Surrogate-model predictions

| Compound | Symmetry | Case | Functional | Result |
|---|---|---|---|---|
| diamond | - | vacancy-assisted Cr on C sites (with V_C) with charge +2 | surrogate r2SCAN | kinetic barrier to long-range diffusion 8.22 eV |
| orthorhombic Si2N2O | - | Cl_N–V_N pair with charge +3 | ML-estimated HSE06 | long-range migration barrier 4.63 eV |
| Al2O3 | R-3c | As migration by the vacancy mechanism, corundum, on O's site, paired with a vacancy of O, charge -1 | ML-estimated HSE06 | migration barrier 4.89 eV |
| SiC | F-43m | +2 state of As_C with a neighbouring V_C, 3C | estimated HSE06 | diffusion barrier 6.24 eV |